Estimated by a model fitted to DFT

Within estimated r2SCAN+rVV10, the orthorhombic PtGe2(010)/trigonal BaMg2Sb2(10-11) interface (remark: this method failed a lab check: work of separation) is found to have an ideal work of separation of 0.86 J/m^2.